Properties predicted by machine learning for known or invented materials (not calculations)

* BaGa₄P₄S in R3m, No. 160, point defect C_P: ML-HSE06 (remark: further charges may be stable) transition level above valence band (0/-1) 0.07 eV
* amorphous Si64H36 oxynitride with 10% N: ML-r2SCAN with HSE06's shift (remark: a learned potential made the glass; this method failed a lab check) predicted Tauc gap 6.46 eV
* Y₄P₂S₃ in P-3m1, No. 164: ML-HSE06 predicted band gap 1.44 eV
* ordered LiInSe₀.₁₂₅S₀.₈₇₅ in C2, No. 5: ML-r2SCAN+rVV10 electron effective mass 0.45 m_e